ML-HSE06 gives the Se<sub>As</sub> defect in Fe<sub>5</sub>As<sub>3</sub>Se<sub>3</sub> (Pmm2) (remark: further charges may be stable) a trap depth E<sub>c</sub> − E<sub>t</sub> (+/0) of 0.4 eV.